Estimates from a network trained on simulations for possibly hypothetical materials (not simulated directly).

[ML-r²SCAN with HSE06 band edges] SnO₂ (space group P4₂/nmc, no. 137), Al(Sn), in the growth regime where the defect forms most readily (remark: further charges may be stable): energy of defect formation with the Fermi level at the gap centre = 1.7 eV